Estimated by a model fitted to DFT

According to estimated HSE06, the As-F pair (As_O–F_O) in magnesium oxide (remark: shallow levels aren't counted) has a (3+/2+) charge transition level below the CBM of 5.72 eV. According to surrogate HSE06, the Te-Na pair (Te_O–Na_i) in polar orthorhombic hafnium oxide (No. 29) (remark: shallow levels aren't counted) has a (1+/1-) charge transition level below the CBM of 0.7 eV.